| Formula | Symmetry | Case | Functional | Remark | Result |
|---|---|---|---|---|---|
| In$_x$Ga$_{1-x}$As (x = 0.9375)/InAs$_{1-x}$P$_x$ (x = 0.875) interface, (110) orientation, at the in-plane lattice constant of InP | - | - | ML-HSE06 + spin-orbit coupling | this method failed a lab check | hole barrier from the first layer into the second 0.53 eV |
| Cd$_2$Ga$_4$SiP$_4$S$_4$ | P$\bar{4}$, no. 81 | one cadmium and one silicon atom with their lattice sites swapped, charge: 0 | ML-r²SCAN+rVV10 | - | energy to exchange two nearby atoms 1.96 eV |
| P4/mbm Ta3B2(100) on Pm-3m Ca3PN(100), fit 2 | - | - | ML-r²SCAN+rVV10 | this method failed a lab check | work of separation 2.53 J/m² |
| YCuS$_2$ (001) [Pnma]/MoP$_2$ (010) [Cmc2$_1$] interface | - | - | ML-r²SCAN+rVV10 | this method failed a lab check | work of separation 0.58 J/m² |
| MnAlAs | P$\bar{6}$2m, no. 189 | - | ML-DFT-PBEsol | - | resistivity at 300 K 66 μΩ cm |
| LiSb3O4Cl2 | Amm2 | - | ML-DFT-r2SCAN | - | bulk modulus 51.8 GPa |
| La$_3$Hf$_2$Ag$_3$Pd$_{12}$Au$_{10}$ | Fm$\bar{3}$m, no. 225 | - | ML-DFT-r2SCAN | - | bulk modulus 136 GPa |
| LiLa$_2$F$_7$(10$\bar{1}$4) | R$\bar{3}$m, no. 166 | - | ML-DFT-r2SCAN | - | ionization potential 8.43 eV |
| CaCO3·H2O | P31 | - | ML-r²SCAN+rVV10 | - | estimated band gap 5.83 eV |
| Mg$_2$Cu$_6$PdAu$_8$ | Cmmm, no. 65 | - | ML-DFT-r2SCAN | - | energy of formation -0.21 eV per atom |
| Ba2VS4 | P21/m | neutral S vacancy, S-rich | ML-DFT-r2SCAN | - | defect formation energy 3.08 eV |
| ZrHg6OsCl13 | P-42m | - | ML-r²SCAN+rVV10 | - | energy of formation -0.97 eV per atom |
| KAlF$_4$ (001) [P4/mbm]/Nb$_3$B$_4$ (011) [Immm] interface | - | - | ML-r²SCAN+rVV10 | this method failed a lab check | work of separation 0.54 J/m² |
| In0.25Ga0.75N/Al0.3125Ga0.6875N on GaN(10−10) | - | - | ML-HSE06 + spin-orbit coupling | this method failed a lab check | electron barrier from the first layer into the second 0.91 eV |
| ordered CdSn$_{0.5}$Si$_{0.5}$P$_2$ | I$\bar{4}$, no. 82 | O$_{\mathrm{P}}$ | ML-r²SCAN with HSE06 band edges | further charges may be stable | transition level above valence band (0/-1) 1.03 eV |
| interface between Na (110) and rutile-type SiO$_2$ (110) | - | - | ML-r²SCAN+rVV10 | this method failed a lab check | work of separation 1.15 J/m² |
| Ti$_2$NbSi | P4$_2$/n, no. 86 | - | ML-DFT-r2SCAN | - | estimated band gap 0.00 eV |
| 2L-TaRuSe$_4$ | - | - | ML-r²SCAN+rVV10 | this method failed a lab check | work of separation 0.360 J/m² |
| NaV$_3$S$_6$(001) | P$\bar{1}$, no. 2 | - | ML-r²SCAN+rVV10 | - | work function 3.84 eV |
| Bi(BF$_4$)$_3$ | P6$_3$/m, no. 176 | - | ML-DFT-r2SCAN | without LO-TO splitting | top optical phonon 1240 cm⁻¹ |
| Sc$_7$NbMo$_{12}$O$_{48}$ | P1, no. 1 | - | ML-HSE06, on the structure from r²SCAN+U+rVV10 | - | electronic permittivity in HSE06 3.77 |
| Ti$_4$TaCo | Cmmm, no. 65 | - | ML-DFT-r2SCAN | - | bulk modulus 133 GPa |
| VGa2Al | I4/mmm | (100) surface | ML-DFT-r2SCAN | - | surface energy 1.51 J/m² |
| Rb$_2$Na$_2$TiO$_4$ | I$\bar{4}$2m, no. 121 | - | ML-r²SCAN+U | without LO-TO splitting | top optical phonon 739 cm⁻¹ |